ML-r²SCAN predicts that the AgNb3O8 (110) surface in P2_1/c (from the bulk band edges) has an IP of 6.94 eV.
ML-r2SCAN+rVV10 gives BaCa2S3 in P-3m1 a conduction-band effective mass of 0.46 m₀.
ML-r²SCAN predicts that crystalline TiPtC2 in contact with amorphous HfO2 (remark: a learned potential made the glass; this method failed a lab check) has an effective work function of 4.62 eV.
ML-r²SCAN gives Lu4Ga2O in I4/mmm a plasma frequency of 1.64 eV.